Estimates for ideal, clean interfaces

[ML-predicted r2SCAN+rVV10] Li(110)/ScSe(100): work of separation per unit area = 0.84 J/m2
[ML-predicted r2SCAN+rVV10] LiPb(01-12)/ZnO₂H₂(001) (remark: this method failed a lab check: work of separation): work of separation per unit area = 1.13 J/m2
[ML-predicted r2SCAN+rVV10] ilmenite-type CaSnO₃(0001)/HfS₂(0001): work of separation per unit area = 0.39 J/m2
[ML-predicted r2SCAN+rVV10] V(110)/HfSi(001): work of separation per unit area = 3.66 J/m2
[ML-predicted r2SCAN+rVV10] IrGe(011)/Ag₂ZnSiO₄(010) (remark: this method failed a lab check: work of separation): work of separation per unit area = 1.97 J/m2
[ML-predicted r2SCAN+rVV10] Pd₂Ge(10-10)/TaSi₂(0001): work of separation per unit area = 3.47 J/m2
[ML-predicted r2SCAN+rVV10] BaB₂Se₆(001)/SrSnO₃(001): work of separation per unit area = 0.55 J/m2
[ML-predicted r2SCAN+rVV10] InBi(001)/AlTi₄N₃(0001): work of separation per unit area = 2.66 J/m2
[ML-predicted r2SCAN+rVV10] P4/nmm LaOBr(001) on Fm-3m CsH(100): work of separation per unit area = 0.19 J/m2
[ML-predicted r2SCAN+rVV10] NbAs(101)/AlB₂(0001): work of separation per unit area = 2.85 J/m2
[ML-predicted r2SCAN+rVV10] Cmcm ZrSi(010) on P4/mcc NbTe4(110): work of separation per unit area = 0.9 J/m2
[ML-predicted r2SCAN+rVV10] CoB(001)/SrMg₂As₂(10-11) (remark: this method failed a lab check: work of separation): work of separation per unit area = 1.58 J/m2
[ML-predicted r2SCAN+rVV10] ZnSnP₂(110)/TiCoSb(110): work of separation per unit area = 2.57 J/m2
[ML-predicted r2SCAN+rVV10] Pm-3n Mo3Si(100) on Pm-3m MgPd(110): work of separation per unit area = 2.82 J/m2
[ML-predicted r2SCAN+rVV10] Tc(10-10)/BeO(10-10) (remark: this method failed a lab check: work of separation): work of separation per unit area = 1.99 J/m2
[ML-predicted r2SCAN+rVV10] P63/mcm Zr5Si3(0001) on P63/mmc Ti2GaN(0001): work of separation per unit area = 4.25 J/m2
[ML-predicted r2SCAN+rVV10] Ba(110) on Fe2P-structured Pd₂Si(10−11) (remark: this method has passed no lab check, and failed one on pairs that react): interface separation energy = 2.24 J/m2
[ML-predicted r2SCAN+rVV10] InBr(010)/K₂PtCl₆(100): work of separation per unit area = 0.31 J/m2
[ML-predicted r2SCAN+rVV10] PmPo(100)/WSi₂(001): work of separation per unit area = 2.08 J/m2
[ML-predicted r2SCAN+rVV10] LaPb₃(110)/NbTe₄(100): work of separation per unit area = 1.04 J/m2
[ML-predicted r2SCAN+rVV10] Ta₅N₆(0001)/NaNO₃(0001) (remark: this method failed a lab check: work of separation): work of separation per unit area = 3.02 J/m2
[ML-predicted r2SCAN+rVV10] LiZn(111)/K₂SiF₆(111) (remark: this method failed a lab check: work of separation): work of separation per unit area = 0.44 J/m2
[ML-predicted r2SCAN+rVV10] Be(0001) on WB(112) (α-MoB structure) (remark: this method has passed no lab check, and failed one on pairs that react): interface separation energy = 3.51 J/m2
[ML-predicted r2SCAN+rVV10] ScSi(010)/ZrSiO₄(100) (remark: this method failed a lab check: work of separation): work of separation per unit area = 1.03 J/m2